Estimates for ideal, clean interfaces

Calculations on L10 NbIr(101)/orthorhombic GeSe(100) with surrogate r2SCAN+rVV10 (remark: this method failed a lab check: work of separation) yield a work of separation of 2.02 J/m².

With surrogate r2SCAN+rVV10, we obtain for MoSi2-type TaNi<sub>2</sub>(112)/tetragonal Ba<sub>2</sub>OTe(001) (remark: this method failed a lab check: work of separation) a work of separation of 1 J/m².

Calculations on hexagonal Hf(0001)/orthorhombic BaCO<sub>3</sub>(001) with surrogate r2SCAN+rVV10 (remark: this method failed a lab check: work of separation) yield a work of separation of 1.01 J/m².

With surrogate r2SCAN+rVV10, we obtain for hexagonal TaB<sub>2</sub>(10-12)/monoclinic Ga<sub>4</sub>GeO<sub>8</sub>(001) (remark: this method failed a lab check: work of separation) a work of separation of 2.71 J/m².

With surrogate r2SCAN+rVV10, we obtain for hexagonal Zr<sub>5</sub>Al<sub>3</sub>C(0001)/hexagonal Sc<sub>5</sub>Si<sub>3</sub>(0001) a work of separation of 4.36 J/m².

With surrogate r2SCAN+rVV10, we obtain for cubic ScAs(100)/TiSi<sub>2</sub>(001) (Cmcm) a work of separation of 1.37 J/m².

With surrogate r2SCAN+rVV10, we obtain for L12 NbIr<sub>3</sub>(100)/orthorhombic LaRh(111) a work of separation of 3.81 J/m².

Calculations on F-43m ZnSe(111)A on R-3m KDyS2(0001) with surrogate r2SCAN+rVV10 yield a work of separation of 0.35 J/m².

Calculations on hexagonal WN(10-12)/Pu2C3-type Y<sub>2</sub>C<sub>3</sub>(100) with surrogate r2SCAN+rVV10 yield a work of separation of 3.65 J/m².

With surrogate r2SCAN+rVV10, we obtain for tetragonal NbP(001)/trigonal TiTe<sub>2</sub>(0001) a work of separation of 2.15 J/m².

With surrogate r2SCAN+rVV10, we obtain for tetragonal InBi(001)/tetragonal VNi<sub>3</sub>(001) a work of separation of 1.64 J/m².

Calculations on L12 VIr<sub>3</sub>(111)/hexagonal GaN(10-10) with surrogate r2SCAN+rVV10 (remark: this method failed a lab check: work of separation) yield a work of separation of 2.67 J/m².

Calculations on D022 NbGa<sub>3</sub>(001)/tetragonal TiAl<sub>3</sub>(001) with surrogate r2SCAN+rVV10 yield a work of separation of 4.18 J/m².

Calculations on fcc Au(100)/tetragonal BAsO<sub>4</sub>(100) with surrogate r2SCAN+rVV10 (remark: this method failed a lab check: work of separation) yield a work of separation of 0.44 J/m².

Calculations on C2/m TiO(001) on R-3m Sr2NI(10-14) with surrogate r2SCAN+rVV10 (remark: this method failed a lab check: work of separation) yield a work of separation of 1.86 J/m².

Calculations on hexagonal Pd<sub>2</sub>Si(0001)/cubic ZrC(100) with surrogate r2SCAN+rVV10 yield a work of separation of 2.63 J/m².